ML-r2SCAN predicts that amorphous Si46B32Al22 oxide (remark: a learned potential made the glass) has an ε(0) of 4.23.
ML-r2SCAN predicts that B–P–Si–O glass (15 at.% B, 10.9 at.% P, 8.2 at.% Si and 66 at.% O) (remark: a learned potential made the glass) has an ε(0) of 4.09.
ML-r2SCAN predicts that Hf–Ti–Ta–O glass (20.6 at.% Hf, 7.8 at.% Ti, 4.2 at.% Ta and 67.4 at.% O) (remark: a learned potential made the glass) has an ε(0) of 21.0.
ML-r2SCAN predicts that amorphous Si44Al38Sr11Mg7 oxide (remark: a learned potential made the glass) has an ε(0) of 6.66.
ML-r2SCAN predicts that ThSiBN glass (atomic ratio Th:Si:B:N = 28:41:11:20, density 2.341 g/cm³) (remark: a learned potential made the glass) has an ε(0) of 18.3.
ML-r2SCAN gives amorphous Sc31Sr43Se26 (remark: a learned potential made the glass) an ε(0) of 14.6.
ML-r2SCAN predicts that GeSeS glass (atomic ratio Ge:Se:S = 18:65:17) (remark: a learned potential made the glass) has an ε(0) of 7.07.
ML-r2SCAN gives Hf–Y–Si–O–N glass (31.5 at.% Hf, 8.4 at.% Y, 2.1 at.% Si, 14.5 at.% O and 43.5 at.% N) (remark: a learned potential made the glass) an ε(0) of 24.1.
ML-r2SCAN predicts that Hf–Al–O–N glass (25.4 at.% Hf, 17 at.% Al, 20.2 at.% O and 37.4 at.% N) (remark: a learned potential made the glass) has an ε(0) of 19.5.
ML-r2SCAN gives amorphous Si76N24 at 2.448 g/cm³ (remark: a learned potential made the glass) an ε(0) of 15.1.
ML-r2SCAN gives NaSiAsS glass (atomic ratio Na:Si:As:S = 24:20:22:34) (remark: a learned potential made the glass) an ε(0) of 8.9.
ML-r2SCAN predicts that Al–B–Si–O–N glass (20.8 at.% Al, 13.6 at.% B, 10.9 at.% Si, 17.5 at.% O and 37.2 at.% N) (remark: a learned potential made the glass) has an ε(0) of 8.3.
ML-r2SCAN predicts that Hf–Te–Ti–O glass (20.3 at.% Hf, 8 at.% Te, 5 at.% Ti and 66.7 at.% O) (remark: a learned potential made the glass) has an ε(0) of 18.9.
ML-r2SCAN gives Si–B–Al–O glass (29.1 at.% Si, 3.1 at.% B, 2.1 at.% Al and 65.8 at.% O) (remark: a learned potential made the glass) an ε(0) of 3.84.
ML-r2SCAN predicts that Nb–Ba–Ca–O glass (20 at.% Nb, 8.1 at.% Ba, 7 at.% Ca and 65 at.% O) (remark: a learned potential made the glass) has an ε(0) of 16.5.
ML-r2SCAN predicts that Ti–Al–La–O glass (25.5 at.% Ti, 7 at.% Al, 2.4 at.% La and 65.1 at.% O) (remark: a learned potential made the glass) has an ε(0) of 25.2.